Surrogate-model predictions for possibly hypothetical materials (not simulated directly)

- AcZrSbO6(0001) surface (P-31c), from the bulk band edges: ML-hybrid DFT (HSE06) ionization potential (IP) 5.86 eV
- Ca2MnPt4P3 (calcium manganese platinum phosphide) (P-4m2): ML-DFT (r2SCAN) plasma frequency ωp 2.79 eV
- amorphous Zr6Se86S8: ML-r2SCAN+rVV10 (remark: a learned potential made the glass) ΔEf -0.03 eV/atom
- Ge (111) [Fd-3m] covered by MgAl2O4 (100) [Fd-3m]: ML-r2SCAN+rVV10 (remark: this method failed a lab check) interfacial work of separation 1.58 J/m²
- Sn2Sb5 (P2/m): ML-r2SCAN+rVV10 ΔHf 0.04 eV/atom
- Mg5Al6O14 (magnesium aluminum oxide) (C2/m): ML-DFT (r2SCAN) electron effective mass m* 0.41 mₑ
- Ba-Pd-Cu compound Ba4PdCu (P2/m), neutral barium monovacancy (VBa), Ba-rich conditions: ML-DFT (r2SCAN) formation energy E_f 1.39 eV
- TlCoCl3 (thallium cobalt chloride) (P6_3/mmc): ML-r2SCAN+U hole effective mass mh* 3.20 mₑ
- Zr3(SeO4)(TeO3)2 (Imm2): ML-DFT (r2SCAN) electron effective mass m* 1.40 mₑ
- Rh5Sb3 (rhodium antimonide) (Pbam), (100) face: ML-DFT (r2SCAN) E_ads of CH3 (r2SCAN) 0.73 eV
- amorphous Si62Sr23P15 oxynitride with 33% N: ML-r2SCAN+rVV10 (remark: a learned potential made the glass) mass density ρm 3.14 g/cm3
- C40-structured VSi2 (11−21)–NiAl (110) interface: ML-r2SCAN+rVV10 (remark: this method failed a lab check) interfacial work of separation 3.03 J/m²
- Zr2GaSi3 (zirconium gallium silicide) (Amm2): ML-DFT (r2SCAN) bulk modulus B 126 GPa
- Na2PbS2 (sodium lead sulfide) (C2/c), (10-1) face: ML-r2SCAN+rVV10 surface formation energy 0.35 J/m²
- Cd4Se3S (R3m): ML-DFT (r2SCAN) mean κ_lat at 300 K with no phonon–isotope scattering (r2SCAN phonon BTE) 6.5 W/m·K
- CuNbO3 (110) [C2/m] covered by AuZn (110) [Pm-3m], coincidence cell 2: ML-r2SCAN+rVV10 (remark: this method failed a lab check) interfacial work of separation 1.00 J/m²
- Fm-3m CsF(100) on Pnma ThS2(011): ML-r2SCAN+rVV10 with HSE06 band edges VBO (CsF relative to ThS2) -2.39 eV
- amorphous HfO2-ZrO2-Al2O3 (38.2 mol% ZrO2 and 15.6 mol% Al2O3, balance HfO2): ML-r2SCAN+rVV10 (remark: a learned potential made the glass) E 147 GPa
- LiBaYB6O12 (R3): ML-DFT (r2SCAN) electron effective mass m* 0.64 mₑ
- amorphous Si59Mg41 oxynitride with 50% N: ML-r2SCAN with HSE06's shift (remark: a learned potential made the glass; this method failed a lab check) estimated optical band gap (Tauc) 4.84 eV
- Sr-Mg-In compound Sr4MgIn2 (R-3m): ML-DFT (r2SCAN) ΔHf -0.33 eV/atom
- Fe-Pd compound Fe5Pd4 (I4/mmm), (301) face: ML-DFT (r2SCAN) surface formation energy 1.74 J/m²
- P63mc BeO(10-10) on Pm-3m BaSnO3(100): ML-r2SCAN+rVV10 with HSE06 band edges VBO (BeO relative to BaSnO3) -0.60 eV
- Sc12Ta3Ti18Si5 (scandium tantalum titanium silicide) (C2/m): ML-DFT (r2SCAN) plasma frequency ωp 1.38 eV
- In0.75Al0.1875Ga0.0625As/AlGaSb (Al fraction 0.6875) interface, strained to AlSb (110): ML-HSE06 + spin-orbit coupling (remark: this method failed a lab check) CBO (Al0.6875Ga0.3125Sb relative to In0.75Al0.1875Ga0.0625As) 1.36 eV
- Sr-Au-In compound Sr2AuIn6 (P-3m1): ML-DFT (r2SCAN) elastic shear modulus 16.0 GPa
- I4/mmm Ba2ZrS4(001) on F-43m GaP(100): ML-r2SCAN+rVV10 with HSE06 band edges VBO (Ba2ZrS4 relative to GaP) -1.50 eV
- Ir2LaB2 (iridium lanthanum boride) (I4/mmm), (105) face: ML-DFT (r2SCAN) surface formation energy 1.66 J/m²
- Ti3Ga4Fe6Co2Si (P4/mmm): ML-DFT (r2SCAN) estimated bandgap energy 0.00 eV
- Ti2AuZn2 (P4/mbm), Zn migration by the interstitial mechanism, path: the easiest: ML-r2SCAN on a learned potential's paths activation energy for migration 0.21 eV
- Mo2B/β-Ga2O3 (010) interface: ML-DFT (r2SCAN) energy per unit interface area 2.26 J/m²
- Ag3BiSe4 (P2/c): ML-r2SCAN+rVV10 ΔHf -0.14 eV/atom